Calculated results with some random noise added

When a single O atom replacing C next to the C monovacancy in diamond is calculated with approximate HSE06, the binding energy (attraction positive) for O_C(+1) + v_C(0) → O_C–v_C(+1) is 5.3 eV.
We ran approximate HSE06 on the 1NN complex of Be substituting for Ga with one Fe atom in place of a host Ga atom in wurtzite GaN and found that its energy gain upon Be_Ga(-1) + Fe_Ga(0) → Be_Ga–Fe_Ga(-1) is -0.24 eV.
We ran approximate HSE06 on one Hf atom in place of a host Al atom with a vacancy left by a missing Al atom as its nearest neighbour in α-Al2O3 (remark: v_Al can rearrange into a lower defect) and found that its neutral-state association energy is 7.07 eV.
When a complex of substitutional Si on the C site and F on the C sublattice at nearest-neighbour separation in 4H-SiC is calculated with approximate HSE06, the binding energy for F_C(+3) + Si_C(0) → F_C–Si_C(+3) is -0.07 eV.
We ran approximate HSE06 on B on Si's site next to Se on Si's site in silicon and found that its binding energy at E_F = mid-gap is 0.95 eV.
We ran approximate HSE06 on the nearest-neighbour pair of a single Se vacancy and N occupying one Se site in 2H-WSe2 and found that its binding energy (positive if they attract) (N_Se(-1) + v_Se(0) → N_Se–v_Se(-1)) is -0.26 eV.
We ran approximate HSE06 on the N_O-N_O complex in Cu2O (space group Pn-3m) and found that its binding energy (attraction positive) for N_O(0) + N_O(0) → N_O–N_O(0) is 0.15 eV.
When a single Al atom replacing Zr directly beside substitutional Ge on the Zr site in monoclinic ZrO2 (space group P21/c) is calculated with approximate HSE06, the complex binding energy with E_F at the conduction band's bottom is 0.31 eV.
When an empty O lattice site with H at an interstitial site as its nearest neighbour in wurtzite ZnO is calculated with approximate HSE06 (remark: the atom fills the vacancy), the binding energy (positive if they attract) (Fermi level at mid-gap) is 0.05 eV.
We ran approximate HSE06 on a nearest-neighbor pair of Ti substituting for Hf and a N atom occupying an O site in HfSiO4 (space group I41/amd) and found that its fixed-charge binding energy (q = +2) is 1.53 eV.
When Nb substituting for Hf immediately neighbouring a vacancy left by a missing O atom in monoclinic HfO2 is calculated with approximate HSE06, the binding energy at E_F = the conduction band's bottom is 0.77 eV.
We ran approximate HSE06 on the Na_Sn-V_O pair in litharge-type SnO and found that its binding energy (positive if they attract) (Na_Sn(-1) + v_O(+2) → Na_Sn–v_O(+1)) is 0.49 eV.
When a vacancy on the magnesium site beside substitutional lithium on the magnesium sublattice in MgO (space group Fm-3m) is calculated with approximate HSE06, the binding energy (positive if they attract) (Li_Mg(0) + v_Mg(0) → Li_Mg–v_Mg(0)) is 1.1 eV.
We ran approximate HSE06 on the Si_In-Sn_In pair in In0.5Ga0.5As, with In and Ga in alternate (001) planes (the real alloy is mostly random) and found that its binding energy of the +2 complex is 0.36 eV.
We ran approximate HSE06 on H at an interstitial site as a nearest neighbour of the Ca_La substitutional defect in rhombohedral perovskite LaAlO3 and found that its binding energy (positive if they attract) (between neutral defects) is 5.28 eV.
We ran approximate HSE06 on a Ga atom occupying a Sn site beside Ga substituting for Sn in rutile SnO2 (space group P42/mnm) and found that its Fermi-level-dependent binding energy at mid-gap is -0.32 eV.